Q: What does ML-r2SCAN+rVV10 give for the (110) surface of AuAsS4 (space group P-1) (from the bulk band edges)?
A: The E_vac − E_CBM is 4.8 eV.

Q: What does ML-r2SCAN+rVV10 give for the (101) surface plane of Ga4Na3KTe8 (space group P422) (from the bulk band edges)?
A: The E_vac − E_CBM is 4.0 eV.

Q: What does ML-DFT-r2SCAN give for the (10-10) surface plane of Pb3BaO4 (space group P-62c) (from the bulk band edges)?
A: The E_vac − E_CBM is 2.3 eV.

Q: What does ML-r2SCAN+U give for the (10-1) surface plane of MoMnCa2O6 (space group P21/c) (from the bulk band edges)?
A: The E_vac − E_CBM is 4.1 eV.